Surrogate-model predictions for known or invented materials (not calculations):

When lutetium silver sulfide (LuAgS2) (P21/c) is calculated with ML-r2SCAN meta-GGA, the bandgap pressure coefficient αP is 6 meV/GPa.
We ran ML-r2SCAN+rVV10 and r2SCAN on Sr2Ca2SbAsO (I4mm) and found that its largest longitudinal piezoelectric charge coefficient is 6.3 pC/N.
When NiZrSnO6 (P212121) is calculated with ML-r2SCAN+U, the valence-band density-of-states effective mass is 7.1 mₑ.
We ran ML-r2SCAN shifted to the HSE06 gap on barium protactinium niobium oxide (Ba3Pa2Nb2O13) (Cc) and found that its long-wavelength refractive index is 2.08.
When scandium nickel silicide (Sc5NiSi4) (P4/mmm) is calculated with ML-r2SCAN meta-GGA, the minimum Drude plasma frequency over polarization directions is 1.76 eV.
We ran ML-r2SCAN meta-GGA on tantalum silicide (TaSi4) (C222) and found that its Debye-averaged speed of sound is 4.57 km s⁻¹.
We ran ML-r2SCAN+rVV10 on C10H13AgO2S2 (P-1) and found that its valence-band density-of-states effective mass is 6.2 mₑ.
We ran ML-r2SCAN meta-GGA on La6In6Ge2Te15 (P3) and found that its ρ_calc is 5.73 g cm⁻³.